Learned estimates of DFT results for known or invented materials.

Sn₅Se₂I₆ in C2/m | ML-r²SCAN+rVV10 | hole mass: 0.56 m_e
a-Si₀.₆Ga₀.₄O₁.₈/Si insulator-semiconductor interface | ML-r²SCAN with hybrid band edges (remark: a learned potential made the glass; this method failed a lab check) | electron barrier: 1.29 eV
Ta₂Y₂SrO₉ in Cmc2₁, (110) face, from the bulk band edges | ML-HSE | ionization potential: 7.20 eV
KCuFeP₂O₈ in P1̄ | ML-r²SCAN+U (remark: without LO-TO splitting) | highest zone-center phonon frequency: 1160 cm⁻¹
Cs2NdScS4 in Cmcm, at 300 K | ML-r²SCAN+rVV10 | isotopically pure lattice thermal conductivity: 1.29 W/(m K)
Rh2Ge on CdS(0001) | ML-r²SCAN | interface energy: 0.98 J/m²
P4/mmm Sr2Nb5O9(001) on Fdd2 Sr3P4(010), fit 2 | ML-r²SCAN+rVV10 (remark: this method failed a lab check) | work of separation: 1.06 J/m²
AlZnY in C2/m | ML-r²SCAN | plasma frequency: 3.65 eV
ScNb2B6 in P6/mmm | ML-r²SCAN | formation energy: -0.89 eV per atom
Na2Ga2Te3S in P1, (011) surface | ML-r²SCAN | adsorption energy of S by r2SCAN: -0.08 eV
Pd₅TiP in P4/mmm, (001) face | ML-r²SCAN | work function: 5.38 eV
ScYB₂O₆ in R3̄, (31̄2̄4) face, from the bulk band edges | ML-HSE | ionization potential: 8.18 eV
CdTmCsSe₃ in Cmcm | ML-r²SCAN+rVV10 (remark: 4f levels left out) | estimated band gap: 2.61 eV
amorphous SiO₂/HfO₂ gate stack with 10.9×10¹⁴ cations/cm² in its HoO_x dipole layer | ML-r²SCAN (remark: a learned potential made the glass; this method failed a lab check; the HfO2 is largely crystalline) | threshold shift: -0.340 V
KGeBrF₂ in P2₁/m | ML-HSE | estimated band gap: 4.52 eV
Y3MgNb3Zn9Pd2 in P-6m2 | ML-r²SCAN+rVV10 | shear modulus: 47.1 GPa